This document contains no calculations or measurements, only machine-learned estimates of what each named method would give. Some random noise has been added.

Estimated r2SCAN predicts the relaxed work of separation for an overlayer of Mo (110) on La2SiO5 (100) with an amount of titanium equivalent to 0.60 ML at the buried interface (remark: not checked against measurements) to be about 1.1 J/m².
With estimated HSE06, the incremental binding energy (separate cluster and interstitial minus the combined complex, all neutral) for α-Ge containing the N_i defect attached to a vacant site bordered by four Zn in substitutional positions is about 3.4 eV.
For one zinc atom in place of a host Si atom at an interface site in the SiN0.52O1.22/SiGe (100) stack (remark: an idealized interface; a learned potential made the glass), the best-site segregation energy (interface minus semiconductor interior) expected from estimated r2SCAN is -0.38 eV.
Q: What is the estimated HSE06 binding energy of the complex (neutral defects, positive means attraction) for the complex formed by a P substitutional on O and vanadium in an interstitial position in corundum (Al2O3)? A: 5.73 eV.
In the estimated HSE06 description of the Ru-Sc pair (Ru_i–Sc_i) in zinc-blende GeSi (F-43m, #216, an ordered alloy), the binding energy (positive if they attract) (between neutral defects) is about 1.4 eV.
The predicted interface segregation energy for the Zr0.7La0.3O1.85/Si (100) heterointerface hosting the O_i defect (remark: an idealized interface; a learned potential made the glass), using estimated r2SCAN, is -1.57 eV.
The predicted minimum segregation energy (interface minus semiconductor interior, at the most favourable site) for one zirconium atom in an interstitial position at the interface between Zr0.9Al0.1O1.95 and Si (100) (remark: an idealized interface; a learned potential made the glass), using estimated r2SCAN, is about -0.9 eV.
Applied to the As_Si substitutional defect at the interface between TaRu (relaxed from COD 1523017) and Si (111) (remark: an idealized interface), estimated r2SCAN gives the interface segregation energy (lowest-energy interface site minus semiconductor bulk site) as about -1.0 eV.
As for an extra cobalt atom between lattice sites held at a single BeV defect in Si-I, the attachment energy (one extra neutral interstitial joining a neutral cluster, positive if bound) with estimated HSE06 comes out at about 3.4 eV.
In this work, the binding energy (positive if they attract) (between neutral defects) for the complex formed by the Co interstitial and the Ag interstitial (Co_i–Ag_i) in tetragonal SrTiO3 at the estimated HSE06 level is about 0.4 eV.
The entry for the NiAl (110)/Ta-ended Ta2B (001) stack with manganese at a coverage of 0.46 ML between the layers (remark: not checked against measurements) records the estimated r2SCAN relaxed work of adhesion as 2.9 J/m².
Using estimated r2SCAN, we find that the segregation energy per dopant atom for substitutional bismuth on the Si site at the interface of Si (100) with an overlayer of WC (remark: an idealized interface) is -0.8 eV.
Note that the estimated r²SCAN+rVV10 impurity-modified work of separation for Hf-ended SrHfO3 (010) coated with Fe (110), with 6.0 boron atoms per square nanometre at the boundary (remark: this method failed a lab check: a work of adhesion's change between two substrates) is 1.70 J/m².
